{"formula": "Hf2Sc3Ta4Nb2C12", "sg": "R32", "xc": "ML-r²SCAN", "electrical resistivity at 300 K [μΩ cm]": 26.1}
{"formula": "LiFeV2O7", "sg": "P-1", "case": "(001) surface", "xc": "ML-r²SCAN", "valence band maximum below the vacuum level [eV]": 7.18}
{"formula": "Ir3Fe/amorphous SiO2 interface", "xc": "ML-r²SCAN", "remark": "a learned potential made the glass", "work of separation W_sep without relaxation [J m⁻²]": 0.71}
{"formula": "Ti3AuN2", "sg": "C2/m", "xc": "ML-r²SCAN", "bulk modulus B [GPa]": 205}
{"formula": "(1 0 0) Zr8Sr3O2 surface", "sg": "C2/m", "xc": "ML-r²SCAN", "work function [eV]": 2.79}
{"formula": "CsLiMo3O10", "sg": "Pnma", "xc": "ML-HSE06", "estimated E_gap [eV]": 4.24}
{"formula": "a-TaSiAlON (16.8 at.% Ta, 15.4 at.% Si, 2.1 at.% Al, 45.4 at.% O and 20.4 at.% N)", "xc": "ML-r²SCAN", "remark": "a learned potential made the glass", "estimated gap with tail states [eV]": 2.48}
{"formula": "LiTl5Ag4S10", "sg": "Pc", "xc": "ML-r²SCAN+rVV10", "shear modulus G [GPa]": 12.0}
{"formula": "K(110) on top of GaPO4(01−12)", "xc": "ML-r²SCAN+rVV10 with HSE06 band edges", "E_c − E_F at the interface [eV]": 1.63}
{"formula": "CaAl2O4 (monocalcium aluminate)", "sg": "P6322", "xc": "ML-r²SCAN", "average lattice thermal conductivity κ_L at 300 K without isotope scattering (Boltzmann transport equation, r2SCAN) [W/(m K)]": 3.8}
{"formula": "Ga (gallium)", "sg": "I4/mmm", "case": "dilute Au solute", "xc": "ML-r²SCAN", "ΔH_sol (elemental solute reference) [eV]": 0.01}
{"formula": "La2Zr2GaCu6", "sg": "P3", "case": "Ga and Zr on each other's sites, charge: 0", "xc": "ML-r²SCAN", "total energy change on exchanging the positions of two nearby atoms [eV]": 0.94}